{"formula": "Fm-3m NaBr(100) covered by I41/amd TbPO4(110)", "xc": "ML-r2SCAN+rVV10", "remark": "this method failed a lab check", "interface separation energy [J/m²]": 0.4}
{"formula": "ThPSe", "sg": "P4/nmm, tetragonal", "xc": "ML-r²SCAN", "estimated energy band gap [eV]": 0.0}
{"formula": "ZrTiMnTeO6", "sg": "Ia-3, cubic", "xc": "ML-HSE", "high-frequency dielectric constant ε∞": 5.3}
{"formula": "Co2ScSnO6", "sg": "R3, rhombohedral", "xc": "ML-r2SCAN+U+rVV10", "estimated energy band gap [eV]": 2.7}
{"formula": "Sr3YGa3Sn3", "sg": "C2/m", "xc": "ML-r²SCAN", "ΔEf [eV per atom]": -0.7}
{"formula": "Li2CO3(001)–W(110) interface", "xc": "ML-r2SCAN+rVV10 with HSE06 band edges", "Schottky barrier height for electrons [eV]": 3.7}
{"formula": "Y30Ge15Te2As3S10", "sg": "Cm, monoclinic", "xc": "ML-r²SCAN", "electrical resistivity at 300 K [μΩ-cm]": 53}
{"formula": "BaGd3Fe3TiO12", "sg": "R3", "xc": "ML-r2SCAN+U", "electron effective mass m* [m_0]": 11}
{"formula": "La0.5Bi0.5AlO3/NaTaO3 interface (substrate: SrTiO3(001))", "xc": "an ML model of a dielectric-dependent hybrid + spin-orbit coupling", "remark": "this method failed a lab check", "VBM of the first layer relative to the second layer [eV]": 0.5}
{"formula": "PrCu2Au3", "sg": "P6/mmm", "xc": "ML-r²SCAN", "electrical resistivity at 300 K [μΩ-cm]": 20}
{"formula": "VNi3 on c-BN(110)", "xc": "ML-r2SCAN with HSE06 band edges", "remark": "this method failed a lab check", "Schottky barrier height for electrons [eV]": 3.1}
{"formula": "P-3m1 ZrTe2(0001)/P-4m2 AlInAs2(001) [zincblende (100)] Schottky contact", "xc": "ML-r2SCAN+rVV10 with HSE06 band edges", "remark": "this method failed a lab check", "Schottky barrier height for electrons [eV]": 1.4}